AgPt2 in I4/mmm
functional: ML-r²SCAN
plasma frequency: 6.73 eV

Y$_{3}$Co$_{2}$Ge$_{4}$ in C2/m
functional: ML-r²SCAN
plasma frequency: 2.14 eV

LaFeGe$_{3}$ in I4mm
functional: ML-r²SCAN
plasma frequency: 2.99 eV

Zr$_{3}$Sc$_{14}$FePd$_{3}$Ru$_{7}$ in Pmm2
functional: ML-r²SCAN
plasma frequency: 2.60 eV

HfZrTiIr$_{4}$As$_{4}$ in Cmmm
functional: ML-r²SCAN
plasma frequency: 3.03 eV

GeTaMn in Fddd
functional: ML-r²SCAN
plasma frequency: 2.04 eV

MnRh5Cu2 in P3m1
functional: ML-r²SCAN
plasma frequency: 3.89 eV

Zr$_{2}$CoPdCu in Fddd
functional: ML-r²SCAN
plasma frequency: 2.76 eV

CaY$_{4}$Cu$_{5}$ in P4/mmm
functional: ML-r²SCAN
plasma frequency: 4.61 eV

Nb2Rh3Zn3 in P1
functional: ML-r²SCAN
plasma frequency: 2.36 eV

La$_{2}$ScPb$_{2}$S$_{5}$ in P2$_{1}$/c
functional: ML-r²SCAN
plasma frequency: 2.42 eV

CoHf$_{5}$S$_{10}$ in P$\bar{3}$m1
functional: ML-r2SCAN+rVV10
plasma frequency: 1.97 eV

La$_{4}$Y$_{8}$P$_{3}$Se$_{9}$ in Cmmm
functional: ML-r²SCAN
plasma frequency: 3.69 eV

Zn4In9Ga2Co2Pt in Pmm2
functional: ML-r²SCAN
plasma frequency: 4.04 eV

ZrMoGa$_{3}$ in Pmma
functional: an ML model of the bands' velocities (r2SCAN, with PBEsol's spin-orbit correction)
plasma energy in r2SCAN: 3.25 eV

CsHo$_{2}$O$_{3}$ in P$\bar{6}$m2
functional: ML-r2SCAN, from the Fermi surface
mean plasma frequency: 3.17 eV

Gd$_{2}$Ni$_{4}$SbGe$_{3}$ in P$\bar{4}$m2
functional: ML-r²SCAN
plasma frequency: 4.06 eV

Hf$_{2}$MgZn$_{3}$In$_{2}$Ni in Imma
functional: ML-r²SCAN
plasma frequency: 3.26 eV

Ti$_{9}$C$_{6}$Bi$_{2}$ in P$\bar{3}$1m
functional: ML-r²SCAN
plasma frequency: 3.06 eV

Mg5Pd2In5 in C2/m
functional: ML-r²SCAN
plasma frequency: 5.79 eV

Zn$_{2}$GaSi in P2$_{1}$/m
functional: ML-r²SCAN
plasma frequency: 7.23 eV

BaY$_{6}$Ca$_{5}$ in Immm
functional: ML-r²SCAN
plasma frequency: 1.63 eV

Ag$_{12}$SbTe$_{5}$Pt in P$\bar{6}$m2
functional: ML-r2SCAN+rVV10
plasma frequency: 2.86 eV

Cu$_{2}$Ag$_{3}$Te$_{10}$Au$_{5}$S$_{10}$ in P4/mmm
functional: ML-r2SCAN+rVV10
plasma frequency: 2.02 eV

Ba$_{6}$Zr$_{6}$AlIn$_{2}$ in P4/mbm
functional: ML-r²SCAN
plasma frequency: 1.82 eV

Mg$_{10}$Zn$_{3}$Ru$_{2}$Pt$_{5}$ in C2/m
functional: ML-r²SCAN
plasma frequency: 3.75 eV

Zn$_{2}$Sn$_{2}$Bi in P4/mbm
functional: ML-r2SCAN+rVV10
plasma frequency: 7.31 eV

RhGa$_{2}$Ge in Cmcm
functional: ML-r²SCAN
plasma frequency: 4.53 eV

EuZrTiIn$_{2}$Pd$_{2}$ in P$\bar{3}$
functional: ML-r²SCAN
plasma frequency: 2.18 eV

Ti$_{8}$C$_{3}$Sb$_{2}$Ba$_{3}$ in P$\bar{3}$m1
functional: ML-r²SCAN
plasma frequency: 1.98 eV

Hf$_{7}$MnAl$_{2}$Zn$_{6}$Os$_{3}$ in P$\bar{4}$3m
functional: ML-r²SCAN
plasma frequency: 2.01 eV

CaLaAuSn in F-43m
functional: ML-r²SCAN
plasma frequency: 1.68 eV